# Properties predicted by machine learning for possibly hypothetical materials

Calculations on monoclinic B1 O8 Ta1 W2 (P2/c) with ML-r2SCAN+U shifted to the HSE06 gap yield a n(0) of 2.5.
With ML-r2SCAN shifted to the HSE06 gap, we obtain for cubic Cd1 Cl1 (Pa-3) a n(0) of 2.2.
With ML-r2SCAN shifted to the HSE06 gap, we obtain for orthorhombic As2 Mg1 P1 Rb1 Zn3 (Pmm2) a n(0) of 3.0.
Calculations on rhombohedral Ca1 O6 Pd1 Sn2 (R-3) with ML-r2SCAN shifted to the HSE06 gap yield a n(0) of 2.0.
Calculations on NH4VBP2F8(FH) (P21/c) with ML-r2SCAN+U shifted to the HSE06 gap yield a n(0) of 1.46.
With ML-r2SCAN shifted to the HSE06 gap, we obtain for tetragonal Bi1 Cd2 F8 K1 (I4/mmm) a n(0) of 1.6.
Calculations on monoclinic Ga4 O8 Ti1 (C2/m) with ML-r2SCAN shifted to the HSE06 gap yield a n(0) of 2.0.
With ML-r2SCAN+U shifted to the HSE06 gap, we obtain for monoclinic Co1 O4 Sr2 (P21/c) a n(0) of 2.0.
With ML-r2SCAN+rVV10 shifted to the HSE06 gap, we obtain for monoclinic Br4 Fr1 Mg1 Tl1 (P21/m) a n(0) of 1.8.
With ML-r2SCAN shifted to the HSE06 gap, we obtain for SrCa2RhO6 (P21/c) a n(0) of 2.7.
Calculations on monoclinic Ca3 Co1 Ga1 O6 (C2/c) with ML-r2SCAN+U shifted to the HSE06 gap yield a n(0) of 2.0.
Calculations on Ca2FeNbO6 (P-1) with ML-r2SCAN shifted to the HSE06 gap yield a n(0) of 2.2.
With ML-r2SCAN+rVV10 shifted to the HSE06 gap, we obtain for tetragonal As4 Ba4 Zr1 (P42/nmc) a n(0) of 2.9.
Calculations on tetragonal S2 Se1 Y2 (I4/mmm) with ML-r2SCAN shifted to the HSE06 gap yield a n(0) of 2.5.
Calculations on monoclinic Ca2 Cl8 Ge1 Sr1 (P2/m) with ML-r2SCAN shifted to the HSE06 gap + spin-orbit coupling yield a n(0) of 1.8.
With ML-r2SCAN shifted to the HSE06 gap, we obtain for monoclinic Ca2 N8 Sr1 W3 (P2/m) a n(0) of 2.5.